compound & symmetry & functional & result \\
\hline
PdCl2 & C2/c & ML-r2SCAN+rVV10 and r2SCAN & polaron binding energy for holes 9.3 meV \\
Ba2PtGe3 & Fmmm & ML-DFT (r2SCAN) & DOS(E$_{F}$) 0.496 per eV per atom \\